orthorhombic titanium chromium silicide (Ti6Cr5Si) (Immm, no. 71) / ML-DFT-r2SCAN / Fermi velocity vF (rms) 2.3 ×10⁵ m/s
tetragonal ScCo2Sn2 intermetallic (I4/mmm, no. 139) / ML-DFT-r2SCAN / energy of zero-point lattice vibrations 29 meV/atom